Short answer: ML-estimated room-temperature thermal conductivity of AlAs₀.₁₄Sb₀.₈₆ is 16.9 W/(m K).
The ML-estimated thermal conductivity of LiY₀.₃₆Lu₀.₆₄F₄, for what it's worth, is 3.22 W/(m K).
Properties of AuZn2
ML-estimated elastic constant C44: 102 GPa
This thesis concerns Sr₀.₀₆Ca₁.₉₄V₂O₇, which has an ML-estimated band gap of 2.70 eV.